Within ML-DFT (r2SCAN), Zr3Mo(PO4)6 (R3, #146) (T = 300 K) is found to have a heat-capacity-weighted phonon–phonon linewidth in per cent of frequency of 6.00.
Within ML-DFT (r2SCAN), KBS3 (P21/c, #14) (T = 300 K) is found to have a heat-capacity-weighted phonon–phonon linewidth in per cent of frequency of 3.44.
Within ML-r²SCAN+rVV10, Bi4Se3S3 (Pnma) (at 300 K) is found to have a heat-capacity-weighted phonon–phonon linewidth in per cent of frequency of 3.88.
Within ML-DFT (r2SCAN), Ba3CO6 (P-1, #2) (T = 300 K) is found to have a heat-capacity-weighted phonon–phonon linewidth in per cent of frequency of 7.90.
Within ML-r²SCAN+rVV10, Li2Si4Sb2Te4S (Pm, #6) (T = 300 K) is found to have a heat-capacity-weighted phonon–phonon linewidth in per cent of frequency of 3.30.
B4SnS8 (F-43m, #216) (T = 300 K) was studied in ML-DFT (r2SCAN), where its heat-capacity-weighted phonon–phonon linewidth in per cent of frequency equals 0.82.
Within ML-DFT (r2SCAN), Zr3Ga2Fe2Sb2O15 (Pmma, #51) (T = 300 K) is found to have a heat-capacity-weighted phonon–phonon linewidth in per cent of frequency of 3.32.
Within ML-DFT (r2SCAN), Sr2HfSe2S2 (I4/mmm, #139) (T = 300 K) is found to have a heat-capacity-weighted phonon–phonon linewidth in per cent of frequency of 5.13.
RaSr8Sn3Te12 (Immm, #71) (T = 300 K) was studied in ML-r²SCAN+rVV10, where its heat-capacity-weighted phonon–phonon linewidth in per cent of frequency equals 2.51.
CaGe(BO3)2 (R-3, #148) (T = 300 K) was studied in ML-DFT (r2SCAN), where its heat-capacity-weighted phonon–phonon linewidth in per cent of frequency equals 1.12.
Ba2NdNbO6 (I4/m) (at 300 K) was studied in ML-DFT (r2SCAN), where its heat-capacity-weighted phonon–phonon linewidth in per cent of frequency equals 6.59.
ScSiO2N (Pna21, #33) (T = 300 K) was studied in ML-DFT (r2SCAN), where its heat-capacity-weighted phonon–phonon linewidth in per cent of frequency equals 1.20.
Within ML-DFT (r2SCAN), Cu2In3SbS8 (C2/m, #12) (T = 300 K) is found to have a heat-capacity-weighted phonon–phonon linewidth in per cent of frequency of 4.25.
Within ML-DFT (r2SCAN), BaCa2F6 (I4/mmm) (at 300 K) is found to have a heat-capacity-weighted phonon–phonon linewidth in per cent of frequency of 4.22.
Within ML-DFT (r2SCAN), AuSnTeO6 (C2/c, #15) (T = 300 K) is found to have a heat-capacity-weighted phonon–phonon linewidth in per cent of frequency of 1.13.
Within ML-r²SCAN+rVV10, KLaTeSe (R3m) (at 300 K) is found to have a heat-capacity-weighted phonon–phonon linewidth in per cent of frequency of 1.35.